Estimates, from a fitted model

ML-estimated direct gap [eV]
Rb3Zn3Pb4O8, 3.19
Ir0.53Pd0.47Si3P3, 1.79
Ga0.03In0.97Sb, 0.44
BaDyAgSe3, 2.34
Ge0.64Sn0.36S, 1.45
SnIn6Te10, 1.15
Cs0.5K0.5O, 3.68
YbTe3Bi3Br6, 1.06